Please note that all values here are machine-learned estimates of the indicated method's results, not actual calculations or measurements. Some random noise has been added.

System: an overlayer of Ga(010) on MgF2(100) with a sheet density of 8.9e14 B atoms per cm² at the buried interface (remark: not checked against measurements); functional: estimated r²SCAN; relaxed adhesion energy (work per area to split the interface, minimized over which surface keeps the impurity): 0.2 J m⁻².
Checked the estimated r²SCAN relaxed work of adhesion for the CuZn(110)/Mg-terminated KMgF3(001) junction incorporating 13.8 F atoms per square nanometre (remark: not checked against measurements) and got 0.4 J m⁻².
At the estimated r²SCAN+rVV10 level, the work of separation for Fe(110) bonded to PdCoO2(01-12) with Cl impurities at 3.5e14 cm⁻² in between (remark: this method has passed no lab check, and failed one on pairs that react) is 1.06 J m⁻².
Method: estimated r²SCAN+rVV10; property: relaxed separation work (lower of the values for leaving the impurity on the film or on the substrate); structure: Ti-terminated PbTiO3(100) covered first with C at a coverage of 0.56 ML and then with Mo(110) (remark: this method failed a lab check: a work of adhesion's change between two substrates); value: 1.09 J m⁻².
Our estimated r²SCAN estimate of the relaxed work of separation (cost per unit area of detaching the film, with the impurity on the more favourable face) for the interface between Tl(0001) and B-terminated W2B(001) containing a sheet density of 8.1e14 F atoms per cm² (remark: not checked against measurements) is about 0.3 J m⁻².
In this work, the separation energy per unit area (after relaxation, impurity kept on the side that minimizes the energy) for Pt(111)/PtCoO2(01-12) with Ti at a coverage of 0.40 ML between film and substrate (remark: this method has passed no lab check, and failed one on pairs that react) at the estimated r²SCAN+rVV10 level is about 2.9 J m⁻².
The estimated r²SCAN result for the relaxed separation work (lower of the values for leaving the impurity on the film or on the substrate) of an overlayer of Os(0001) on ZrO2-terminated BaZrO3(001) with C at a dose of 1.1e15 cm^-2 at the buried interface (remark: not checked against measurements) is 1.1 J m⁻².
Evaluating the relaxed work of separation for N-terminated tungsten carbide-type TaN(10-12) covered first with H at a coverage of 1/3 ML and then with TiN(001) (remark: not checked against measurements) with estimated r²SCAN gives 0.54 J m⁻².
When Rh(001) bonded to CaF2(111) with O impurities at 1.1e15 cm⁻² in between (remark: this method failed a lab check: a work of adhesion's change between two substrates) is treated with estimated r²SCAN+rVV10, the relaxed separation work is 0.6 J m⁻².
In the estimated r²SCAN description of an overlayer of Au(001) on Hf-terminated SrHfO3(101) with 4.5e14 Mg atoms per square centimetre at the buried interface (remark: not checked against measurements), the interfacial work of separation (both surfaces relaxed, impurity retained by the one that binds it more strongly) is 1.5 J m⁻².
The estimated r²SCAN+rVV10 data give the relaxed separation work for a film of Ba(110) on TiN(110) with H at a coverage of 1/3 ML at the interface (remark: this method has passed no lab check, and failed one on pairs that react) as 2.3 J m⁻².
With exchange and correlation described by estimated r²SCAN+rVV10, the relaxed work of separation (cost per unit area of detaching the film, with the impurity on the more favourable face) for Cd(0001) bonded to B-terminated NbB2(0001) with 5.2 S atoms per square nanometre in between (remark: this method has passed no lab check, and failed one on pairs that react) is 0.8 J m⁻².
In the case of MgGa2O4(001) covered first with 12.3 atoms of Cl per square nanometre and then with Ni(111) (remark: not checked against measurements), the interfacial work of separation from estimated r²SCAN is about 0.15 J m⁻².
In the estimated r²SCAN description of Na(110) deposited over P at a coverage of 1/2 ML on N-terminated ε-TaN-type TaN(11-21) (remark: not checked against measurements), the relaxed separation work is 1.3 J m⁻².
For Al(001)/β-gallia-type Ga2O3(010) with a sheet density of 1.0e15 F atoms per cm² between film and substrate (remark: not checked against measurements), the relaxed interfacial work of separation at the estimated r²SCAN level of theory is about 1.5 J m⁻².
Checked the estimated r²SCAN film-substrate work of separation (including relaxation, with the impurity remaining on the surface where it is more stable) for Ag(001) in contact with tetragonal zirconia-type ZrO2(101) across an interface containing a sheet density of 1.3e15 Cl atoms per cm² (remark: not checked against measurements) and got 0.37 J m⁻².
Our estimated r²SCAN estimate of the relaxed work of separation for the Cu(111)/LaGaO3(100) stack with 11.7 B atoms per square nanometre between the layers (remark: not checked against measurements) is 1.6 J m⁻².
In the case of Al-terminated Ti2AlC(0001) coated with TiN(001), with 1/4 ML of F at the boundary (remark: not checked against measurements), the interfacial work of separation (both surfaces relaxed, impurity retained by the one that binds it more strongly) from estimated r²SCAN is 0.76 J m⁻².
